1. trigonal PtS₂(0001)/rhombohedral RbHoSe₂(0001) heterostructure, coincidence cell 2: ML-r2SCAN+rVV10 with HSE06 band edges (remark: 4f levels left out) valence offset (film less substrate) -0.79 eV
2. cubic BaS(100)/trigonal CaZn₂As₂(0001) heterostructure: ML-r2SCAN+rVV10 with HSE06 band edges valence offset (film less substrate) -1.99 eV
3. orthorhombic AlTaO₄(010)/trigonal CaMg₂As₂(0001) heterostructure, coincidence cell 3: ML-r2SCAN+rVV10 with HSE06 band edges valence offset (film less substrate) -3.85 eV
4. I23 Bi12GeO20(110) on Pbcm TlF(001): ML-r2SCAN+rVV10 with HSE06 band edges valence offset (film less substrate) 0.05 eV
5. P-4m2 AlInP2(100) [zincblende (110)] on Pnnm In4Te3(010): ML-r2SCAN+rVV10 with HSE06 band edges valence offset (film less substrate) -0.90 eV
6. P4/mmm K2PdCl4(001) on P2/c InNbO4(010): ML-r2SCAN+rVV10 with HSE06 band edges valence offset (film less substrate) 1.21 eV
7. hexagonal CdS(101̄0)/orthorhombic PdP₂O₆(210) heterostructure: ML-r2SCAN+rVV10 with HSE06 band edges valence offset (film less substrate) 0.70 eV
8. cubic PtP₂(100)/orthorhombic perovskite BaTiO₃(100) heterostructure: ML-r2SCAN+rVV10 with HSE06 band edges valence offset (film less substrate) 2.57 eV